formula, symmetry, functional, remark, result
AgPt3Sr2Zn4, P-4m2, ML-r2SCAN, -, unscreened plasma frequency 4.4 eV
AlGaN2 (010) [wurtzite (10-10)] with an AlWO4 (20-1) overlayer, -, ML-r²SCAN+rVV10 with HSE06 band edges, -, valence band discontinuity ΔE_v (positive if higher in AlWO4) -0.2 eV
P63/mmc Pt2B(0001) on P63mc AlN(11-20), -, ML-r²SCAN+rVV10 with HSE06 band edges, this method failed a lab check, φ_Bn 3.2 eV
Th2Zr, I4/mmm, "ML-r²SCAN, quasi-harmonic to first order", -, mean linear thermal expansion coefficient at 300 K from r2SCAN 9 ×10⁻⁶ K⁻¹
gallium nitride (0001)–Ca5Au2 interface, -, ML-r2SCAN, -, interfacial energy 0.8 J/m^2
ordered MgSn0.5Ge0.5N2, I-4, ML-r2SCAN, -, electron effective mass m* 0.23 m_0
Gd2Co3Si5, Ibam, "ML-r²SCAN, quasi-harmonic to first order", -, mean linear thermal expansion coefficient at 300 K from r2SCAN 9 ×10⁻⁶ K⁻¹
Ba2GaSn2, C2/m, ML-r2SCAN, -, bulk elastic modulus 32 GPa